ML-r2SCAN meta-GGA predicts that ordered AlAs0.5P0.5 (No. 122) has a ν of 0.255.

ML-r2SCAN meta-GGA predicts that Ba1 Fe2 P2 (No. 139) has a phonon contribution to the Helmholtz free energy (T = 298 K) of -8 meV/atom.